Surrogate-model predictions

Formula	Method	Work of separation [J/m²]
I41md TaAs(001) on Fm-3m Cu(111)	ML-r²SCAN+rVV10	4.1
Ba2ZrO4(001) covered by Rh2S3(100)	ML-r²SCAN+rVV10	1